# Predictions of a model fitted to DFT for possibly hypothetical materials (not calculations)

amorphous B80La20 oxide / ML-r²SCAN with HSE06's shift (remark: a learned potential made the glass; this method failed a lab check) / estimated optical band gap Eg from the Tauc plot 6.76 eV
HgTi(AsO4)2 in C2/m, monoclinic, O-site Sb / ML-r²SCAN with HSE06 band edges (remark: further charges may be stable) / acceptor ionization energy (0/-) 2.88 eV
CaCoP2 in P4/nmm, tetragonal / ML-DFT (r2SCAN) / Drude plasma energy ħΩ_p 4.81 eV
YTaO4 (010) with a Ni (001) overlayer / ML-r²SCAN+rVV10 (remark: this method failed a lab check) / work of separation W_sep 1.15 J m⁻²
Te0.77Si0.16In0.07 glass / ML-r²SCAN with HSE06's shift (remark: a learned potential made the glass; this method failed a lab check) / estimated optical band gap Eg from the Tauc plot 0.85 eV
Ga3AlO6 in P-1, triclinic, Al-site Mg / ML-hybrid DFT (HSE06) (remark: further charges may be stable) / acceptor ionization energy (0/-) 0.65 eV
Mg5Zr5Zn4Ga4Au8 in P63mc, hexagonal / ML-DFT (r2SCAN) / E_f -0.55 eV per atom
Sr10Y2ZnGa4O20(001) surface in C2, monoclinic, from the bulk band edges / ML-hybrid DFT (HSE06) / ionization energy 5.30 eV